Approximate values from a learned model (not first-principles results)

Q: What does ML-DFT-r2SCAN give for amorphous Si60Al32Zr8 oxynitride with 18% N (remark: a learned potential made the glass)?
A: The low-frequency dielectric constant is 6.88.

Task: estimate the ML-DFT-r2SCAN result for amorphous Sn65Ge18Y17 oxide (remark: a learned potential made the glass).
Answer: low-frequency dielectric constant 14.2